These calculated values have been blurred a little, so none is exact

approximate HSE06 predicts that a single F atom replacing O and the V_O defect on neighbouring sites in monoclinic ZrO2 has an energy gain upon F_O(0) + v_O(-1) → F_O–v_O(-1) of 0.4 eV. approximate HSE06 gives the F-on-O substitution and a single C atom replacing O on neighbouring sites in bixbyite In2O3 (remark: the host may rearrange around C_O–F_O(+5); C_O–F_O(+5) may not be converged; C_O(+6) may not be converged) a binding energy when E_F lies at mid-gap of -1.12 eV. approximate HSE06 predicts that a complex of nitrogen at an oxygen site and tantalum at a hafnium site in o-HfO2 (Pca21) (remark: some electrons of N_O–Ta_Hf(-8) may be the host's own; N_O–Ta_Hf(-8) may not be converged; some electrons of Ta_Hf(-5) may be the host's own; Ta_Hf(-5) may not be converged) has a defect-pair binding energy for N_O(-1) + Ta_Hf(-5) + 2 e⁻ → N_O–Ta_Hf(-8) of -0.64 eV. approximate HSE06 predicts that the Li_Al-V_N pair in wurtzite AlN has a pair binding energy (Li_Al(-2) + v_N(+1) → Li_Al–v_N(-1)) of 2 eV. approximate HSE06 gives a nearest-neighbor pair of C in place of one O atom and an Al_Zr substitution in HfZrO4 (Pc) (an ordered alloy) a binding energy in the neutral charge state of 3.41 eV. approximate HSE06 gives a complex of the S_N substitutional defect and Si at a site normally held by B at nearest-neighbour separation in cubic BN a binding energy for all-neutral constituents of 0.38 eV. approximate HSE06 gives Mg substituting for Si paired with a missing O atom in alpha-quartz SiO2 an energy gain upon Mg_Si(-1) + v_O(0) → Mg_Si–v_O(-1) of 2.72 eV. approximate HSE06 gives a nearest-neighbor pair of substitutional Sn on the Ga sublattice and Sn on the Ga site in wurtzite GaN (P63mc) a pair binding energy at total charge +2 of -0.3 eV. approximate HSE06 predicts that C substituting for O and Cl on the O sublattice on neighbouring sites in alpha-Al2O3 (remark: C_O–Cl_O(+5) may not be converged; the host may rearrange around C_O–Cl_O(+5); C_O(+4) may not be converged) has a binding energy of the pair in charge state +5 of -0.96 eV. approximate HSE06 gives a single P atom replacing Si in the first coordination shell of H at an interstitial site in 4H-SiC a reaction energy gain for P_Si(+1) + H_i(+1) → P_Si–H_i(+2) of -0.41 eV. approximate HSE06 gives Te occupying one P site and Mg on the Ga sublattice side by side in 3C-GaP a binding energy of the complex formed via Mg_Ga(-1) + Te_P(+1) → Mg_Ga–Te_P(0) of 0.94 eV. approximate HSE06 predicts that the Si-on-Ga substitution directly beside Fe substituting for Ga in beta-Ga2O3 (C2/m) has a defect-pair binding energy for Fe_Ga(-1) + Si_Ga(+1) → Fe_Ga–Si_Ga(0) of 0.45 eV. approximate HSE06 gives the Mg_Zn-O_i complex in InGaZnO4 (P2/m) (an ordered alloy) a reaction energy gain for Mg_Zn(0) + O_i(0) → Mg_Zn–O_i(0) of -0.09 eV.